Estimated by a model fitted to DFT

Calculations on tetragonal Mo3B2(100)/orthorhombic Pt2Ge3(100) with estimated r2SCAN+rVV10 yield an ideal work of separation (W_sep) of 3.88 J/m2.

Calculations on the RhSi(001)/Zr(0001) interface with estimated r2SCAN+rVV10 (remark: this method has passed no lab check, and failed one on pairs that react) yield a separation work of 3.97 J/m2.

With estimated r2SCAN+rVV10, we obtain for P6/mmm TaB2(10-12) on P42/mnm TaO2(110) an ideal work of separation (W_sep) of 2.07 J/m2.

With estimated r2SCAN+rVV10, we obtain for trigonal Er2O2Se(0001)/cubic BP(100) an ideal work of separation (W_sep) of 1.91 J/m2.

Calculations on fcc Co(100)/cubic Cu3VS4(100) with estimated r2SCAN+rVV10 (remark: this method failed a lab check: work of separation) yield an ideal work of separation (W_sep) of 1.84 J/m2.

Calculations on tetragonal WSi2(101)/cubic CeO2(110) with estimated r2SCAN+rVV10 (remark: this method failed a lab check: work of separation) yield an ideal work of separation (W_sep) of 1.59 J/m2.

Calculations on Pm-3m LaPb3(110) on I4/m Ta4N5(001) with estimated r2SCAN+rVV10 yield an ideal work of separation (W_sep) of 1.5 J/m2.

With estimated r2SCAN+rVV10, we obtain for TiSi2(010) (Cmcm)/monoclinic ZrSe3(001) (remark: this method failed a lab check: work of separation) an ideal work of separation (W_sep) of 1.6 J/m2.

With estimated r2SCAN+rVV10, we obtain for CsCl-type NdCd(110)/cubic Cu3TaSe4(110) (remark: this method failed a lab check: work of separation) an ideal work of separation (W_sep) of 1.55 J/m2.

With estimated r2SCAN+rVV10, we obtain for orthorhombic HfSi(001)/rhombohedral MgAl2Se4(0001) (remark: this method failed a lab check: work of separation) an ideal work of separation (W_sep) of 0.65 J/m2.

With estimated r2SCAN+rVV10, we obtain for hexagonal Co(0001)/cubic Pd3Sn(100) an ideal work of separation (W_sep) of 3.37 J/m2.

With estimated r2SCAN+rVV10, we obtain for rhombohedral BaNiF6(10-10)/cubic MgTe2(100) an ideal work of separation (W_sep) of 0.99 J/m2.

Calculations on Fm-3m Au(100) on Pm-3m BaNbO3(100) with estimated r2SCAN+rVV10 yield an ideal work of separation (W_sep) of 1.91 J/m2.

With estimated r2SCAN+rVV10, we obtain for the brookite-type TiO2(001)/Cu(111) interface (remark: this method failed a lab check: a work of adhesion's change between two substrates) a separation work of 1.12 J/m2.

With estimated r2SCAN+rVV10, we obtain for hexagonal Mg(10-11)/cubic NdSe(100) an ideal work of separation (W_sep) of 0.93 J/m2.

Calculations on cubic LuPd(111)/orthorhombic Si2CN4(100) with estimated r2SCAN+rVV10 (remark: this method failed a lab check: work of separation) yield an ideal work of separation (W_sep) of 1.87 J/m2.